Estimates, from a fitted model

Columns: ML-estimated compression modulus [gigapascals]; ML-estimated characteristic Debye temperature [K]; ML-estimated heat conductivity [W/(m K)]
Ag1 Se4 Tb1: 55 212 0.85
HoAsTe: 77 263 1.79
Cu1 In2: 73 227 108
Hf₀.₈₈Sc₀.₁₂Ti: 99 268 16.6
Mn1 Nd3 Ni1 O14 V3: 115 417 2.06
Mn₃Cu₀.₅₃Ni₀.₄₇N₀.₉₃: 127 425 10.3
Ba7 C3 O15 Pt1: 68 282 1.44
Cr₁.₇₆Ga₀.₂₄O₃: 228 674 8.3
Ti0.96Ce0.04O2: 192 680 5.5
Ag3 Cl7 Re1: 25.0 139 0.392
Ba6 Ca2 Cu2 O19 Se3: 82 347 1.87
C4 Nb7 Si4: 207 517 28.3
O136 Rb24: 12.3 190 1.02
As7 La2 Pd12: 129 237 8.1
Ti₃Si₀.₄₆Ge₀.₅₄C₂: 172 729 31.1
Hf4 Ir1: 135 211 11.5
NdCO3F: 105 427 2.08
Bi1 Dy1 Ge1 O5: 98 347 1.78
Cu4 Eu1: 78 251 58
B2 Gd1 Ni2 Sb1: 138 366 18.4
CaNi₀.₃Ge₀.₄₈Pd₂.₇: 118 258 24.2
P-3 K₂Te₀.₈S₀.₂O₃: 25.4 232 0.98
In₀.₅₃₉Nb₂.₉₇Ta₀.₀₃Te₄: 74 208 1.50
P12 Se1: 19.8 274 4.09
Mg1 O4 Te1 (I4₁/a): 136 507 8.6
Br1 K2 Mn3 O14 P4 Rb1: 55 393 1.55
YbInAg2: 72 183 34.1
Zn₀.₉Fe₀.₁Te: 46.5 217 3.77
MnCd4P12: 64 309 2.64
Zr3C: 124 346 12.8
C2 O7 Zn2: 115 516 2.52
Ge0.4Sn0.6S: 38.4 233 0.93